Machine-learning estimates, not calculations

Q: What does ML-estimated HSE06 give for the Lu-Mg pair (LuHf–MgHf) in m-HfO2?
A: The association energy (positive if bound) for neutral defects is 0.86 eV.

Task: estimate the ML-estimated HSE06 result for Ag on C's site next to N on C's site in 3C-SiC (F-43m).
Answer: association energy (positive if bound) for Ag(C)⁻³ + N(C)⁺¹ -> (Ag(C)–N(C))⁻² 1.58 eV

Task: estimate the ML-estimated r2SCAN result for diffusion of the Te(O)-Va(O) complex in rhombohedral LiTaO3 (q = +2).
Answer: migration barrier 2.74 eV

Task: estimate the estimated HSE06 result for the vacancy-Li pair (Va(P)–Li(i)) in Ga1 P1.
Answer: association energy (positive if bound) for Fermi energy at the valence band edge -0.2 eV